| formula | space group | functional | remark | result |
|---|---|---|---|---|
| K4MnCl6 | R-3c | ML-r2SCAN+U+rVV10 | - | predicted band gap 4.67 eV |
| 1L-PdS₂/WSi₂(110) | - | ML-r2SCAN+rVV10 with HSE06 band edges | this method failed a lab check | electron barrier 0.72 eV |
| orthorhombic Ca₂NiZn | Amm2, orthorhombic | ML-r²SCAN | - | plasma frequency 4.17 eV |
| α-NdB₃O₆(10-1) on a hexagonal SrAgP(0001) substrate | - | ML-r2SCAN+rVV10 with HSE06 band edges | 4f levels left out | valence offset (film less substrate) -5.54 eV |
| orthorhombic BaLa₂O₄ | Pnma, orthorhombic | ML-r2SCAN, quasi-harmonic to first order | - | mean linear thermal expansion at 300 K by r2SCAN 12.4 10⁻⁶/K |
| TiB on AlN(000-1) | - | ML-r²SCAN | - | interface energy 2.21 J/m² |
| monoclinic ordered ThCd₀.₅Zn₀.₅PN | P2/m, monoclinic | ML-r2SCAN+rVV10 | - | bulk modulus 101 GPa |
| orthorhombic Hf₃Ti₇Co₄Si₇ | Immm, orthorhombic | ML-r²SCAN | - | predicted band gap 0.00 eV |
| Sc4Bi3Ag3 | Cmmm | ML-r²SCAN | - | predicted band gap 0.00 eV |
| a-Ge₀.₄₈Pb₀.₃₈Ba₀.₁₄O₁.₄₈ | - | ML-r2SCAN with HSE06's shift | a learned potential made the glass; this method failed a lab check | predicted Tauc gap 3.65 eV |
| orthorhombic SrCl₂ (strontium dichloride) | Pnnm, orthorhombic | ML-r2SCAN+rVV10 | - | hole mass 3.12 m_e |
| amorphous Si37Te12As41S10 | - | ML-r2SCAN+D3 | a learned potential made the glass | formation energy -0.07 eV/atom |
| tetragonal LaRuSi₃ | I4mm, tetragonal | ML-r²SCAN | - | formation energy -0.73 eV per atom |
| rhombohedral Hf₃N₄ (trihafnium tetranitride) | R-3m, rhombohedral | ML-r²SCAN | - | electronic permittivity by r2SCAN 8.9 |
| Sc₃Os/a-ZrO₂ gate stack | - | ML-r²SCAN | a learned potential made the glass; this method failed a lab check | effective work function 3.58 eV |
| GeP2Se5 | P63/mmc | ML-r2SCAN+rVV10 | - | predicted band gap 0.00 eV |